The P_S defect in Nb2 Pt3 S8 in No. 55 (at the chemical potential limit most favorable to the defect) was studied in ML-r2SCAN with HSE06 band edges (remark: further charges may be stable), where its energy of defect formation with the Fermi level at the gap centre equals 1.50 eV.
Within ML-r2SCAN+rVV10 with HSE06 band edges, the V_P defect in Ba1 Be1 Ca7 Mn15 P16 in No. 156 (at the chemical potential limit most favorable to the defect) (remark: further charges may be stable) is found to have an energy of defect formation with the Fermi level at the gap centre of 1.74 eV.
The Re_Mo defect in Ca3 Mo1 O6 in No. 148 was studied in an ML model of the study of a defect (r2SCAN, against HSE06's band edges) (remark: further charges may be stable), where its ΔE_f of the defect at midgap under optimal growth conditions for its formation equals -0.59 eV.
Within ML-r2SCAN with HSE06 band edges, interstitial Ti in RaSrTi2O6 in I4mm (in the growth that favours it most) (remark: further charges may be stable) is found to have an energy of defect formation with the Fermi level at the gap centre of -1.29 eV.
Within ML-r2SCAN+rVV10 with HSE06 band edges, S vacancy in CdZn2S3 in Cc (in the growth that favours it most) (remark: further charges may be stable) is found to have an energy of defect formation with the Fermi level at the gap centre of 1.71 eV.
O on Te's site in MgCd7Te8 in F-43m (in the growth that favours it most) was studied in ML-r2SCAN+rVV10 with HSE06 band edges (remark: further charges may be stable), where its energy of defect formation with the Fermi level at the gap centre equals 2.63 eV.
The La_Na defect in Na2 S6 Sb2 U1 in No. 12 was studied in an ML model of the study of a defect (r2SCAN, against HSE06's band edges) (remark: further charges may be stable), where its ΔE_f of the defect at midgap under optimal growth conditions for its formation equals 0.89 eV.
The V_S defect in S4 Si3 in No. 82 (at the chemical potential limit most favorable to the defect) was studied in ML-r2SCAN+rVV10 with HSE06 band edges (remark: further charges may be stable), where its energy of defect formation with the Fermi level at the gap centre equals 1.57 eV.
Within ML-r2SCAN+rVV10 with HSE06 band edges, As on S's site in BaMn3S4 in Ama2 (in the growth that favours it most) (remark: further charges may be stable) is found to have an energy of defect formation with the Fermi level at the gap centre of 0.99 eV.
The Sr_Ba defect in Al2 As4 Ba2 Sr1 in No. 12 (at the chemical potential limit most favorable to the defect) was studied in ML-r2SCAN+rVV10 with HSE06 band edges (remark: further charges may be stable), where its energy of defect formation with the Fermi level at the gap centre equals 0.12 eV.
Within ML-r2SCAN+rVV10 with HSE06 band edges, Ba on La's site in LaInTe2 in I41/amd (in the growth that favours it most) (remark: further charges may be stable) is found to have an energy of defect formation with the Fermi level at the gap centre of -0.04 eV.
The Cl_O defect in O8 Te1 V2 in No. 8 (at the chemical potential limit most favorable to the defect) was studied in ML-r2SCAN with HSE06 band edges (remark: further charges may be stable), where its energy of defect formation with the Fermi level at the gap centre equals 0.99 eV.
Li on In's site in MgZrIrIn in F-43m (in the growth that favours it most) was studied in ML-r2SCAN with HSE06 band edges (remark: further charges may be stable), where its energy of defect formation with the Fermi level at the gap centre equals -0.29 eV.
Within ML-r2SCAN with HSE06 band edges, the Ag_Sn defect in O5 S1 Sn2 in No. 114 (at the chemical potential limit most favorable to the defect) (remark: further charges may be stable) is found to have an energy of defect formation with the Fermi level at the gap centre of 0.08 eV.
Within ML-r2SCAN with HSE06 band edges, the O_Se defect in Ba1 Cu1 F1 Se1 in No. 129 (at the chemical potential limit most favorable to the defect) (remark: further charges may be stable) is found to have an energy of defect formation with the Fermi level at the gap centre of 1.90 eV.
Within an ML model of the study of a defect (r2SCAN, against HSE06's band edges), the Rb_i defect in Nb1 O3 Rb1 in No. 63 (remark: further charges may be stable) is found to have a ΔE_f of the defect at midgap under optimal growth conditions for its formation of -0.38 eV.
Within ML-r2SCAN with HSE06 band edges, the F_O defect in O5 Pd1 Ru1 Y1 in No. 15 (at the chemical potential limit most favorable to the defect) (remark: further charges may be stable) is found to have an energy of defect formation with the Fermi level at the gap centre of 0.47 eV.
Cu on Be's site in Zn3BeSe4 in P-43m (in the growth that favours it most) was studied in ML-r2SCAN with HSE06 band edges (remark: further charges may be stable), where its energy of defect formation with the Fermi level at the gap centre equals -0.12 eV.
The Co_Zn defect in P2 S6 Zn1 in No. 15 (at the chemical potential limit most favorable to the defect) was studied in ML-r2SCAN with HSE06 band edges (remark: further charges may be stable), where its energy of defect formation with the Fermi level at the gap centre equals 0.15 eV.
Ta on Mo's site in NdMoO4Br in P-1 (in the growth that favours it most) was studied in ML-r2SCAN with HSE06 band edges (remark: further charges may be stable), where its energy of defect formation with the Fermi level at the gap centre equals 1.99 eV.
The P_As defect in Al10 As8 In1 P9 Zn6 in No. 5 (at the chemical potential limit most favorable to the defect) was studied in ML-r2SCAN with HSE06 band edges (remark: further charges may be stable), where its energy of defect formation with the Fermi level at the gap centre equals -0.03 eV.
Within ML-r2SCAN with HSE06 band edges, the As_Ge defect in Ge1 O2 Si2 in No. 136 (at the chemical potential limit most favorable to the defect) (remark: further charges may be stable) is found to have an energy of defect formation with the Fermi level at the gap centre of 1.06 eV.
Within ML-r2SCAN with HSE06 band edges, the O_N defect in Al1 N1 in No. 136 (at the chemical potential limit most favorable to the defect) (remark: further charges may be stable) is found to have an energy of defect formation with the Fermi level at the gap centre of -0.28 eV.
The Mg_Cu defect in Ca1 Cu2 Ge1 S2 Se2 in No. 5 (at the chemical potential limit most favorable to the defect) was studied in ML-r2SCAN+rVV10 with HSE06 band edges (remark: further charges may be stable), where its energy of defect formation with the Fermi level at the gap centre equals 1.06 eV.